BaLaSn2P6 [No. 3], V_{Sn}, in the growth regime where the defect forms most readily by ML-r²SCAN with HSE06 band edges (remark: further charges may be stable) => defect formation enthalpy with the Fermi energy at midgap 1.27 eV
CsAmSe2 [No. 166] by ML-r²SCAN+rVV10 => rigidity modulus 19.4 GPa
potassium hydride (100)/SnF3(100) stack by ML-r²SCAN+rVV10 with HSE06 band edges => barrier height for holes going from KH to SnF3 1.21 eV
LiSr2US5 [Cmc21], (130) surface by ML-r²SCAN+rVV10 => E_vac − E_VBM 4.71 eV
InAlAs2(001)/Rh2Sn interface by ML-r2SCAN => interfacial energy 0.59 J/m2
Y3Ni2Ag3 [Cmcm] by ML-r²SCAN+rVV10 => heat of formation -0.28 eV/atom
AgMg2InSe4 [No. 121] by ML-r2SCAN => rigidity modulus 15.4 GPa
film of platinum(111) on NdCd(110) by ML-r²SCAN+rVV10 (remark: this method failed a lab check) => work of separation 4.01 J/m2
Rb2CdBr2Cl2 [No. 139] by ML-r²SCAN+rVV10 => effective hole mass 2.50 mₑ
amorphous Co43Fe27B21Si9 by ML-r2SCAN (remark: a learned potential made the glass; the modulus is about 15% above a fully relaxed glass's) => tensile modulus 188 GPa
Li2Pb3PuS6 [No. 12] by ML-r2SCAN => optical dielectric constant calculated with r2SCAN 9.0
iridium(001)–MoN-terminated δ-MoN-type molybdenum mononitride (11−20) interface by ML-r²SCAN+rVV10 (remark: this method failed a lab check) => work of separation 4.68 J/m2
amorphous Ti38Sb36Sc26 oxide by ML-r2SCAN (remark: a learned potential made the glass) => energy of formation -2.65 eV/atom
a-GeSnO4/gallium nitride heterojunction by ML-r²SCAN with hybrid band edges (remark: a learned potential made the glass; this method failed a lab check) => barrier height for electrons going from GaN to GeSnO4 -0.56 eV
MgSiO3 [C2/c], Sr on Mg's site, in the growth that favours it most by ML-r²SCAN with HSE06 band edges (remark: further charges may be stable) => defect formation enthalpy with the Fermi energy at midgap 1.96 eV
BeGeAsP [No. 9], V_{As} by ML-r²SCAN with HSE06 band edges (remark: further charges may be stable) => (0/-) level relative to the valence band maximum 0.84 eV
amorphous SiO2/HfO2 with a mixed-oxide dipole layer (75% Te, 25% Ra) by ML-r2SCAN (remark: a learned potential made the glass; this method failed a lab check; the HfO2 is largely crystalline) => Vth change -1.044 V
Ca2CoZrO6 [No. 14], O_{i} by an ML model of the study of a defect (r²SCAN, against HSE06's band edges) (remark: further charges may be stable) => defect formation energy at mid-gap under the most favorable growth conditions 2.74 eV
diamond(111)/hafnium monosilicide interface by ML-r²SCAN with HSE06 band edges (remark: this method failed a lab check) => Schottky barrier Φn 4.13 eV
Rb2Ag2UTe4 [No. 12], Ag_{U} by ML-r²SCAN with HSE06 band edges (remark: further charges may be stable) => (0/-) level relative to the valence band maximum 0.30 eV
Nb2Si [P42/mnm], (110) surface by ML-r2SCAN => surface energy per unit area 2.35 J/m2
a-Sr-Ge-As (25 at.% Ge and 17 at.% As, balance Sr) by ML-r²SCAN+rVV10 (remark: a learned potential made the glass) => formation energy E_f -0.70 eV/atom
ordered Sc0.75Ga0.25N [No. 215], Sc vacancy hopping, ion charge: 3, path: the easiest by ML-HSE06 on a learned potential's paths => E_mig 1.54 eV
Ag2GeBr4 [No. 12] by ML-r²SCAN+rVV10 => effective hole mass 0.81 mₑ